Estimates, from a fitted model

# ML-estimated longitudinal sound velocity [mm/μs]; ML-estimated thermal conductivity κ [W/(m K)]; ML-estimated melting point [kelvins]; ML-estimated linear thermal expansion coefficient [10⁻⁶/K]
Pmn2_1 AlHS2 5.5, 5.9, 868, 11
Eu2MnSb2 3.30, 1.60, 1439, 15
Hf3SiC2 5.7, 28.8, 2973, 7.7
Mg2Si0.49Sn0.5As0.01 6.0, 3.77, 1187, 14
SrMn0.51Cd0.49Sb2 3.42, 2.24, 1149, 16
Ti2AlC0.35N0.65 8.8, 27.3, 2328, 8
I-42m Cu2.95Ag0.05SbSe4 3.94, 2.43, 878, 10
Ca0.25Ce0.75 2.58, 9.8, 886, 14
Yb0.7Ce0.3Co1.89As2 4.64, 6.9, 1522, 14
CaNiSb 4.55, 21.8, 1397, 16